* La₃AlC₄ [P1̄, triclinic]: ML-DFT (r2SCAN) intraband plasma frequency 2.24 eV
* Ba2ZnAl4Ge3 [P-4m2]: ML-DFT (r2SCAN) intraband plasma frequency 4.53 eV
* V9Fe3Ga4 [Pm]: ML-DFT (r2SCAN) intraband plasma frequency 1.65 eV
* Ti₂FePdPt₂Al₂ [P4̄m2, tetragonal]: ML-DFT (r2SCAN) intraband plasma frequency 3.54 eV
* NiPtGa₆ [C2/m, monoclinic]: ML-DFT (r2SCAN) intraband plasma frequency 5.49 eV
* Sr₂PdPt₃Al₄ [P6̄m2, hexagonal]: ML-DFT (r2SCAN) intraband plasma frequency 4.67 eV
* NdFe4Si [P6/mmm]: ML-DFT (r2SCAN) intraband plasma frequency 3.56 eV
* LaAl₃Zn₂CuNi₂ [Pmm2, orthorhombic]: ML-DFT (r2SCAN) intraband plasma frequency 4.45 eV
* Zr₄GaO₂ [Cmcm, orthorhombic]: ML-DFT (r2SCAN) intraband plasma frequency 3.00 eV
* Rh₇Ga₃ [C2/m, monoclinic]: ML-DFT (r2SCAN) intraband plasma frequency 3.22 eV
* HfSc₃TiNbB₁₀ [P4mm, tetragonal]: ML-r2SCAN+rVV10 intraband plasma frequency 4.02 eV
* ScCoSn2 [Cmcm]: ML-DFT (r2SCAN) intraband plasma frequency 2.94 eV
* Ga2Ir2Al [Immm]: ML-DFT (r2SCAN) intraband plasma frequency 6.03 eV
* Al3Fe6Si2Pt6 [P1]: ML-DFT (r2SCAN) intraband plasma frequency 3.18 eV
* NbReAl₄ [F4̄3m, cubic]: ML-r2SCAN, from the Fermi surface mean plasma frequency 1.95 eV
* Ir₃Si [I4/mcm, tetragonal]: ML-DFT (r2SCAN) intraband plasma frequency 2.57 eV
* La₃B₃Pd₃Ru₂Pt₁₂ [P4̄m2, tetragonal]: ML-DFT (r2SCAN) intraband plasma frequency 2.94 eV
* CaFe2Ga3 [Cmcm]: ML-DFT (r2SCAN) intraband plasma frequency 2.07 eV
* LaScVNiS₄ [P2₁/m, monoclinic]: ML-DFT (r2SCAN) intraband plasma frequency 1.15 eV
* Mn₂Ni₄GaSn [P4/mmm, tetragonal]: ML-DFT (r2SCAN) intraband plasma frequency 6.12 eV
* Sm₃Rh₆Mg₂ [P312, trigonal]: ML-DFT (r2SCAN) intraband plasma frequency 2.44 eV
* MnCo₂Pt₈ [C2/m, monoclinic]: ML-DFT (r2SCAN) intraband plasma frequency 3.55 eV
* Pr₂TiN₃ [P3̄m1, trigonal]: ML-DFT (r2SCAN) intraband plasma frequency 3.51 eV
* Ba5Pd2 [C2/m]: ML-DFT (r2SCAN) intraband plasma frequency 1.78 eV
* NbMoIrRh [C2/c, monoclinic]: ML-DFT (r2SCAN) intraband plasma frequency 6.59 eV
* CaSc₂Pd₄Ga₂ [C2/m, monoclinic]: ML-DFT (r2SCAN) intraband plasma frequency 3.85 eV
* Ca₉MnSi₉Ag₃Pd₂ [P6̄m2, hexagonal]: ML-DFT (r2SCAN) intraband plasma frequency 2.82 eV
* La3Mg7Zn4 [Fmm2]: ML-DFT (r2SCAN) intraband plasma frequency 2.68 eV
* La₂NdMg₃Ta₂Pt [P4/mmm, tetragonal]: ML-DFT (r2SCAN) intraband plasma frequency 3.37 eV
* La₄NiIn₁₂ [Im3̄m, cubic]: ML-DFT (r2SCAN) Drude plasma frequency calculated with r2SCAN 3.17 eV
* Ba2NaGaSn4Hg5 [Cmcm]: ML-r2SCAN, from the Fermi surface mean plasma frequency 3.35 eV
* Sc₂CrFe₃ [P6₃/mmc, hexagonal]: ML-DFT (r2SCAN) intraband plasma frequency 2.65 eV